Estimated by a model fitted to DFT

Pm-3m CuAu3(111) on P2/c ZnWO4(010) by ML-r2SCAN+rVV10 (remark: this method failed a lab check: work of separation) => work of separation 0.7 J/m²
cubic Ir(111) on a hexagonal Nb5N6(10-12) substrate by ML-r2SCAN+rVV10 => work of separation 3 J/m²
cubic RhSi(100) on a cubic LuRh2(100) substrate by ML-r2SCAN+rVV10 => work of separation 3.4 J/m²
body-centered cubic Na(110) on an orthorhombic HfSi(001) substrate by ML-r2SCAN+rVV10 => work of separation 1 J/m²
NaCl-type TbTe(100) on a pyrite-type PdAs2(110) substrate by ML-r2SCAN+rVV10 => work of separation 1.4 J/m²
Sc(0001)/Sr-terminated SrVO3(001) (cubic perovskite structure) interface by ML-r2SCAN+rVV10 (remark: this method has passed no lab check, and failed one on pairs that react) => work of separation 2 J/m²
hexagonal VP(10-10) on a cubic YH2(111) substrate by ML-r2SCAN+rVV10 => work of separation 1.8 J/m²
P21/m TaSe3(001) on Pnma YScO3(110) by ML-r2SCAN+rVV10 (remark: this method failed a lab check: work of separation) => work of separation 0.5 J/m²
orthorhombic YGe3(010) on a cubic ZrOS(110) substrate by ML-r2SCAN+rVV10 (remark: this method failed a lab check: work of separation) => work of separation 1.7 J/m²
α-Al(111) on an orthorhombic In4Se3(010) substrate by ML-r2SCAN+rVV10 (remark: this method failed a lab check: work of separation) => work of separation 0.4 J/m²
cubic ScPt(111) on a hexagonal Zr5Al3C(0001) substrate by ML-r2SCAN+rVV10 => work of separation 4.1 J/m²
tetragonal TaAs(001) on a tetragonal TaTe4(100) substrate by ML-r2SCAN+rVV10 => work of separation 2.2 J/m²
P-6m2 MoP(10-10) on P21/c MoO2(100) by ML-r2SCAN+rVV10 => work of separation 1.4 J/m²
I4/mcm Zr2Si(101) on Pnma Pt2Ge3(100) by ML-r2SCAN+rVV10 => work of separation 3.7 J/m²
tetragonal NbAs(001) on an orthorhombic PdSi(101) substrate by ML-r2SCAN+rVV10 => work of separation 3.9 J/m²
cubic PbTe(100) on an orthorhombic AlInN2(010) [wurtzite (10-10)] substrate by ML-r2SCAN+rVV10 => work of separation 1 J/m²